Estimates, from a fitted model

For each compound: ML-estimated band gap [eV]; ML-estimated formation enthalpy [eV/atom]
K₃Ag₉(PS₄)₄ | 2.70 -0.52
HNi₀.₇Co₀.₃O₂ | 1.09 -1.2
KNa₂(OH)₃ | 5.26 -1.5
Al0.45Zn0.83P0.17S0.55 | 2.36 -0.78
SrHg2H3C3N4 | 3.54 -0.06
potassium indium silver telluride (K₂In₃AgTe₆) | 1.27 -0.63
calcium strontium selenide (Ca₀.₁₅Sr₀.₈₅Se) | 3.69 -2.3
indium gallium selenide (InGaSe₃) | 2.12 -0.73
Cs2NaY0.85La0.15Cl6 | 6.96 -2.5
samarium lanthanum oxide (Sm₁.₉₂La₀.₀₈O₃) | 4.97 -3.8
Sm2TlAg3Se5 | 1.39 -1.1
KTbTe₂O₆ | 3.63 -2.1
CsPTeO₆ | 3.87 -2.0
KBi3PbS6 | 0.98 -0.52
calcium bismuth selenide (Ca₀.₀₄Bi₁.₉₆Se₃) | 0.40 -0.32
Li₀.₁Na₀.₉AsSe₂ | 1.72 -0.61
Cd0.97Cu0.03Te | 1.48 -0.48
BaCuO₂ (barium cuprate) | 1.38 -1.9
SbPPt | 0.27 -0.64
Cs₃Sb₂Cl₈.₄₆I₀.₅₄ | 2.76 -1.6
Ba3Sr2Ge4O13 | 4.77 -2.7
Zn₀.₉₇Fe₁.₉₈O₃.₆S₀.₄ | 1.84 -1.6
cadmium zinc oxide (Cd₀.₇₄Zn₀.₂₆O) | 2.55 -1.4
tantalum iridium oxide (Ta₂Ir₃O₁₁) | 1.26 -1.8
samarium neodymium cobalt oxide (Sm₀.₃Nd₀.₇CoO₂.₉₈₂) | 1.10 -2.6
magnesium cadmium arsenide (Mg₂Cd₇As₆) | 0.45 -0.30
CuC₀.₉La₀.₁SNI₀.₀₄ | 3.50 0.01
Be₃Cu₂GeS₆ | 2.44 -0.79
AgAs₀.₉₅PbS₃Sb₀.₀₅ | 1.85 -0.29
Fe₂S₂O₇ | 3.54 -1.6
tetragonal Br₁.₉Cl₀.₁Zn [P4₂/mnm, #136] | 5.12 -1.2
SrO₀.₉₄C₀.₀₆ | 4.24 -2.9